Estimates for ideal, clean interfaces

Calculations on a film of Co2FeGa (100) on InP (100) with ML-predicted r2SCAN+rVV10 (remark: this method failed a lab check: work of separation) yield a work of separation of 3.12 J/m².

Calculations on a film of TmOI (001) on AlNbO4 (20-1) with ML-predicted r2SCAN+rVV10 yield a work of separation of 0.23 J/m².

With ML-predicted r2SCAN+rVV10, we obtain for a film of Ni3S2 (10-11) on TaGe2 (10-11) a work of separation of 1.74 J/m².

Calculations on a film of Pb (100) on TiSi2 (111) [Fddd] with ML-predicted r2SCAN+rVV10 yield a work of separation of 1.15 J/m².

Calculations on P42/m PdS(110) on F-43m BP(110) with ML-predicted r2SCAN+rVV10 yield a work of separation of 1.4 J/m².

With ML-predicted r2SCAN+rVV10, we obtain for a film of CoSi2 (110) on SiC (110) [F-43m] (remark: this method failed a lab check: work of separation) a work of separation of 3.24 J/m².

With ML-predicted r2SCAN+rVV10, we obtain for P-3m1 CaMg2N2(0001) on Pn-3m Cu2O(111) a work of separation of 1.59 J/m².

Calculations on a film of La2O2S (0001) on SrMg2Sb2 (0001) with ML-predicted r2SCAN+rVV10 yield a work of separation of 0.93 J/m².

Calculations on Fm-3m Pt(110) on I4/mmm Tb2O2Te(103) with ML-predicted r2SCAN+rVV10 (remark: this method failed a lab check: work of separation) yield a work of separation of 2.35 J/m².

With ML-predicted r2SCAN+rVV10, we obtain for a film of Nb2C (100) on Ir4Si5 (001) a work of separation of 4.24 J/m².